Estimated by a model fitted to DFT

ML-r²SCAN+rVV10 gives Ni₂In₃(101̄0) [P3̄m1] on top of PbS(111) [Fm3̄m] (remark: this method failed a lab check: work of separation) a work of separation of 1 J/m².
ML-r²SCAN+rVV10 gives a Sr(001) coating on B-ended aluminium diboride-structured AlB₂(0001) (remark: this method has passed no lab check, and failed one on pairs that react) a work of separation of 2.4 J/m².